Provenance: each value below was estimated by a machine-learned model emulating the named method, and none was calculated or measured. Some random noise has been added.

Using ML-estimated HSE06, we find that the binding energy (separated minus paired, all defects neutral) for Pd on the Ge sublattice next to Br occupying one Ge site in Ge is 1.76 eV.
If ML-estimated HSE06 is used for Nb at an interstitial site with substitutional In on the Si site as its nearest neighbour in Si (Fd-3m), the resulting neutral complex binding energy is about 1.27 eV.
The ML-estimated HSE06 functional places the pair stabilization energy (energy saved by combining two neutral defects into a neutral complex) for an interstitial Zr atom adjacent to substitutional Mg in silicon at 2.4 eV.
For reference, the ML-estimated HSE06 stepwise interstitial binding energy for the complex formed when Nb at an interstitial site joins a vacancy decorated with one Bi on adjacent substitutional sites in silicon (remark: all defects neutral) is 2.9 eV.
The ML-estimated HSE06 functional places the interstitial detachment energy (cost of moving the added interstitial far from the cluster, all species neutral) for the defect in Si (Fd-3m) made by adding the Pt interstitial to a vacant site bordered by one Zn in substitutional positions at 4.4 eV.
In the ML-estimated HSE06 description of a defect pair in SiGe, ordered as zinc blende (the real alloy is random) with the Zn-on-Ge substitution next to P substituting for Ge (remark: all defects neutral), the binding energy is 1.0 eV.
With ML-estimated HSE06, the neutral-pair binding energy (positive when the pair is more stable than its separate neutral parts) for a complex of S at an interstitial site and an extra Ta atom between lattice sites at nearest-neighbour separation in silicon is about 0.7 eV.
ML-estimated HSE06 association energy (energy released on pairing, with all species neutral) for Ge (Fd-3m) with interstitial Pd sitting right next to Cd on the Ge sublattice: about 1.4 eV.
The complex binding energy (sum of the two neutral formation energies minus that of the neutral pair) that ML-estimated HSE06 assigns to a single C atom replacing Ge as a nearest neighbour of substitutional Na on the Ge site in Ge (Fd-3m) is about 0.86 eV.
Here the pair dissociation energy (energy needed to split the neutral pair into isolated neutral defects) for a pair of adjacent defects in SiGe, ordered as zinc blende (the real alloy is random) comprising substitutional Mg on the Ge site and one Zn atom in an interstitial position is given by ML-estimated HSE06 as about 2.50 eV.
For the Zn_Si substitutional defect and one N atom in place of a host Si atom side by side in Si, the ML-estimated HSE06 pairing energy (isolated neutral defects minus neutral pair, positive if bound) is 2.4 eV.
Estimated incremental binding energy (separate cluster and interstitial minus the combined complex, all neutral) for an extra F atom between lattice sites held at a vacancy whose nearest neighbours include one Sn in germanium (ML-estimated HSE06): 1.51 eV.
Within the ML-estimated HSE06 approximation, the overall cluster binding energy (all species neutral, positive when more stable than the fully separated parts) for the AlSn2V complex in germanium takes the value 1.9 eV.
